# A fitted model's guesses for known or invented materials (not calculations)

According to ML-r2SCAN, Ca4YO(BO3)3 (Cm) has a largest thin-film piezoelectric coefficient e31,f of 0.8 C/m². At the ML-r2SCAN+rVV10 level, cubic La6TaSe2F3 (F-43m, No. 216) shows a DOS at the Fermi level of 0.60 per eV per atom. According to ML-r2SCAN+rVV10, monoclinic NaEuAsS3 (P21/c, No. 14) has a Poisson's ratio σ of 0.27. At the ML-r2SCAN level, Mg12Au2Ga5 (C2/m) shows a minimum plasma frequency of 3.8 eV. At the ML-r2SCAN level, tetragonal Zr2Ti7Cu14PPd7 (P4mm, No. 99) shows a B of 161 GPa. At the ML-r2SCAN shifted to the HSE06 gap level, Sr-fresnoite (Sr2TiSi2O8) shows an absorption coefficient at 589 nm from direct transitions of 0 per μm. At the ML-r2SCAN+rVV10 shifted to the HSE06 gap level, rhombohedral CaHg3Br8 (R-3m, No. 166) shows an absorption threshold for vertical transitions at α = 1 μm⁻¹ of 3.2 eV. At the ML-r2SCAN level, orthorhombic La3Hf2AlIn3Pd (Fmm2, No. 42) shows an ε2^inter(2 eV) of 20.